Calculated results with some random noise added

crystal; space group; system; method; result
4H-SiC; -; Mg on the Si sublattice immediately neighbouring Al substituting for Si; approximate HSE06; binding energy in the neutral charge state 0.42 eV
hexagonal La2O3; P-3m1; Hf_La-Hf_La complex; approximate HSE06; binding energy for Hf_La(+1) + Hf_La(+1) → Hf_La–Hf_La(+2) -0.13 eV